GeS monolayer/AuAl2(111) by ML-r2SCAN+rVV10 → work of separation without relaxation 1.24 J/m2
P63/mmc Ti3Al(10-10) on Fm-3m TaN(100) by ML-r2SCAN+rVV10 (remark: this method failed a lab check) → work per unit area to separate the interface into two free surfaces 3.64 J/m2
Sb2Se2S (Pnma), (010) slab, from the bulk band edges by ML-HSE06 → ionization potential 5.56 eV
BiAs2 (Pbcn) by ML-r2SCAN+U → K_0 26.4 GPa
Na4Ba3SrTi4Ta4O24 (R3m) by ML-r2SCAN+rVV10 → formation enthalpy -3.23 eV/atom
PbCo(SeO3)2 (Pna21), neutral oxygen monovacancy (V(O)), O-rich conditions by ML-r2SCAN+U → formation energy E_f 2.56 eV
alpha-W, dilute Ga impurity by ML-r2SCAN → heat of solution with respect to the pure elemental solute 0.75 eV
Y3Pd2Sn2 (Cmmm) by ML-r2SCAN → ω_p 3.61 eV
Ti4IrGe (C2/m) by ML-r2SCAN → ω_p 2.99 eV
glassy Sc-Te-Se (39 at.% Te and 20 at.% Se, balance Sc) by ML-r2SCAN with HSE06's shift (remark: a learned potential made the glass; this method failed a lab check) → predicted Tauc bandgap E_g 1.69 eV
ScTi6B4N5 (R3m), (0001) slab by ML-r2SCAN → specific surface energy 3.11 J/m2
Li20Ta15Nb5Tl8In12Co20 (P1) by ML-r2SCAN+rVV10 → K_0 122 GPa
Ca3Co5Al2Si5 (Imm2), (152) slab by ML-PBEsol → specific surface energy 1.52 J/m2
Pmn21 Ag3PS4(110) on I-42d CuAlS2(101) by ML-r2SCAN+rVV10 with HSE06 band edges → ΔE_v (film relative to the substrate) -0.21 eV
RhIn6 (P4/mmm) by ML-r2SCAN → formation enthalpy -0.16 eV/atom
Y3IrN4 (Immm), paired Ir-on-Y and Y-on-Ir antisites, charge: 0 by ML-r2SCAN → antisite pair formation energy (nearby sites) 4.11 eV